Machine-learning estimates, not calculations

P43212 Cu2S(100) on P-4m2 InGaSb2(100) [zincblende (110)] by ML-estimated r2SCAN+rVV10 → interfacial work of separation 0.46 J/m^2
Pnma Ni2Si (100) on a P-3m1 Tm2O2S (0001) substrate by ML-estimated r2SCAN+rVV10 (remark: this method failed a lab check: work of separation) → interfacial work of separation 1.63 J/m^2
Pm-3m SmRh (110) on an Im-3m Ta (110) substrate by ML-estimated r2SCAN+rVV10 → interfacial work of separation 3.72 J/m^2
P21/m TaS3 (10-2) on a R-3m NaTlO2 (10-14) substrate by ML-estimated r2SCAN+rVV10 (remark: this method failed a lab check: work of separation) → interfacial work of separation 0.27 J/m^2
Pbam Ru5Si3(010) on Pm-3m TiTc(100) by ML-estimated r2SCAN+rVV10 → interfacial work of separation 5.14 J/m^2
Cmcm TiSi2 (021) on a Fm-3m PtIn2 (111) substrate by ML-estimated r2SCAN+rVV10 → interfacial work of separation 1.82 J/m^2
R-3c LaAlO3 (10-14) on a Cc Cu2SnS3 (010) substrate by ML-estimated r2SCAN+rVV10 → interfacial work of separation 1.18 J/m^2
P63/mmc Cd (0001) on a C2/m Ca3V2O8 (201) substrate by ML-estimated r2SCAN+rVV10 (remark: this method failed a lab check: work of separation) → interfacial work of separation 0.51 J/m^2